However they are worded, all statements below give machine-learned estimates of the named method's results, not calculations or measurements. Some random noise has been added.

System: W (110)/Ta-terminated tungsten carbide-type TaN (10-12) with 5.8e14 atoms/cm² of S between film and substrate (remark: this method has passed no lab check, and failed one on pairs that react); functional: ML-r2SCAN+rVV10; relaxed separation work (lower of the values for leaving the impurity on the film or on the substrate): about 3.3 J m-2.
Method: ML-r²SCAN; property: relaxed separation energy per unit area; structure: TiAl (101) on BeAl2O4 (101) with F at 0.56 monolayer coverage where the two meet (remark: not checked against measurements); value: 0.8 J m-2.
Within ML-r2SCAN+rVV10, the relaxed work of separation (cost per unit area of detaching the film, with the impurity on the more favourable face) for the interface between Cr (110) and LiTaO3 (10-10) containing 12.1 atoms of H per square nanometre (remark: this method failed a lab check: a work of adhesion's change between two substrates) comes to 0.9 J m-2.
ML-r2SCAN+rVV10 relaxed separation work (lower of the values for leaving the impurity on the film or on the substrate) for La (111) bonded to TiN (001) with H at 12.9 atoms per nm² in between (remark: this method has passed no lab check, and failed one on pairs that react): 1.60 J m-2.
ML-r²SCAN | TiN (001) bonded to VB (101) with 13.3 atoms of H per square nanometre in between (remark: not checked against measurements) | film-substrate work of separation (including relaxation, with the impurity remaining on the surface where it is more stable) | 0.4 J m-2
For the Cr (110)/TiB (101) interface after the addition of a sheet density of 1.2e15 S atoms per cm² (remark: not checked against measurements), the interfacial work of separation at the ML-r²SCAN level of theory is 1.2 J m-2.
The ML-r2SCAN+rVV10 functional places the relaxed interfacial work of separation for Os (0001) in contact with BeO (11-20) across an interface containing P at a dose of 6.2e14 cm^-2 (remark: this method failed a lab check: a work of adhesion's change between two substrates) at 0.3 J m-2.
Applied to Fe (110) bonded to MoB (112) with 6.9 atoms of C per square nanometre in between (remark: this method has passed no lab check, and failed one on pairs that react), ML-r2SCAN+rVV10 gives the work of separation as 3.6 J m-2.
Q: What is the ML-r²SCAN interfacial work of separation for In (101) deposited over F at an areal density of 8.0 nm^-2 on HfN (001) (remark: not checked against measurements)? A: about 0.5 J m-2.
ML-r²SCAN puts the separation energy per unit area (after relaxation, impurity kept on the side that minimizes the energy) for an overlayer of In (101) on TiSi-terminated Ti5Si3 (0001) with Zr at 6.3 atoms per nm² at the buried interface (remark: not checked against measurements) at 2.5 J m-2.
Question: For SrO-terminated SrTiO3 (001) covered first with 4.0e14 atoms/cm² of H and then with Ni (001) (remark: this method failed a lab check: a work of adhesion's change between two substrates), what is the work of separation in ML-r2SCAN+rVV10? Answer: 1.1 J m-2.
Applied to an overlayer of Sn (100) on ZrSiO4 (100) with 3.8e14 atoms/cm² of S at the buried interface (remark: this method failed a lab check: a work of adhesion's change between two substrates), ML-r2SCAN+rVV10 gives the relaxed interfacial work of separation as 0.63 J m-2.
ML-r2SCAN+rVV10 predicts the relaxed separation work for Mo (110) on ε-TaN-type TaN (11-20) with B at 0.17 monolayer coverage where the two meet (remark: this method has passed no lab check, and failed one on pairs that react) to be 2.8 J m-2.
